Machine-learning estimates, not calculations

ML-estimated r2SCAN+rVV10 gives Nb<sub>5</sub>Si<sub>3</sub>(101) [I4/mcm] on a Na(110) [Im-3m] substrate a work of separation of 1.3 J m⁻².
ML-estimated r2SCAN+rVV10 gives P63/mmc Hf(10-11) on Fm-3m Co(111) a work of separation of 4.4 J m⁻².
ML-estimated r2SCAN+rVV10 gives SrSnO<sub>3</sub>(001) [Pnma] on a Rb<sub>2</sub>Se(110) [Fm-3m] substrate a work of separation of 0.9 J m⁻².
ML-estimated r2SCAN+rVV10 predicts that CuAu(110) [P4/mmm] on a RbCl(100) [Fm-3m] substrate (remark: this method failed a lab check: work of separation) has a work of separation of 0.4 J m⁻².